| Crystal | Functional | Remark | E_form [eV per atom] |
|---|---|---|---|
| amorphous Ge16As13Se71 | ML-r2SCAN+rVV10 | a learned potential made the glass | -0.09 |
| titanium-magnesium metallic glass (89 at.% Ti and 11 at.% Mg, 2.448 g/cm3) | ML-r2SCAN+rVV10 | a learned potential made the glass | 0.27 |
| a-Si19.7Sr12.7Al6.2O61.4 | ML-r2SCAN+rVV10 | a learned potential made the glass | -3.18 |
| a-SiC0.923 (2.476 g/cm3) | ML-r2SCAN+rVV10 | a learned potential made the glass | 0.30 |
| amorphous Bi89Si11 oxide | ML-r2SCAN+rVV10 | a learned potential made the glass | -1.52 |
| amorphous B41Si30Al29 oxynitride with 14% N | ML-r2SCAN+rVV10 | a learned potential made the glass | -2.55 |
| a-Te20.1Bi6.5Al5.4Ga4O64 | ML-r2SCAN+rVV10 | a learned potential made the glass | -1.51 |
| a-La21.2Si11Al5.7O62.2 | ML-r2SCAN+rVV10 | a learned potential made the glass | -3.51 |
| a-Hf25.1Al10.2Si3.9O35.9N24.9 | ML-r2SCAN+rVV10 | a learned potential made the glass | -2.67 |
| amorphous Si87Ti13 oxynitride with 37% N | ML-r2SCAN+rVV10 | a learned potential made the glass | -2.20 |
| a-SiB15C5.75N3.25 (2.004 g/cm3) | ML-r2SCAN+rVV10 | a learned potential made the glass | 0.05 |
| a-SiB0.39C0.305 (2.391 g/cm3) | ML-r2SCAN+rVV10 | a learned potential made the glass | 0.31 |
| amorphous N57B21Co22 | ML-r2SCAN | a learned potential made the glass | -0.26 |
| a-Al26.3Mg8.1Si6.1O59.6 | ML-r2SCAN+rVV10 | a learned potential made the glass | -3.14 |
| amorphous Zr46Bi36P13Hf5 oxynitride with 38% N | ML-r2SCAN+rVV10 | a learned potential made the glass | -2.16 |
| amorphous Zn62Sn25In7Al6 oxide | ML-r2SCAN+rVV10 | a learned potential made the glass | -1.74 |
| amorphous aluminum-nitrogen-hydrogen (44 at.% Al, 39 at.% N and 17 at.% H, 2.640 g/cm3) | ML-r2SCAN+rVV10 | a learned potential made the glass | -1.36 |
| calcium-copper-hafnium metallic glass (85 at.% Ca, 8 at.% Cu and 7 at.% Hf) | ML-r2SCAN | a learned potential made the glass | 0.11 |
| amorphous germanium-tellurium-selenium-sulfur (55 at.% Ge, 19 at.% Te, 3 at.% Se and 23 at.% S) | ML-r2SCAN+rVV10 | a learned potential made the glass | -0.02 |
| amorphous As49Ge10Se41 | ML-r2SCAN+rVV10 | a learned potential made the glass | -0.02 |
| amorphous Ti84Ta9Hf7 oxide | ML-r2SCAN+rVV10 | a learned potential made the glass | -3.30 |
| nickel-copper-boron metallic glass (78 at.% Ni, 10 at.% Cu and 12 at.% B) | ML-r2SCAN | a learned potential made the glass | 0.05 |
| a-Si:H (58 at.% H, 2.170 g/cm3) | ML-r2SCAN+rVV10 | a learned potential made the glass | 0.19 |
| amorphous tin-silicon-antimony-selenium (34 at.% Sn, 19 at.% Si, 8 at.% Sb and 39 at.% Se) | ML-r2SCAN+rVV10 | a learned potential made the glass | -0.15 |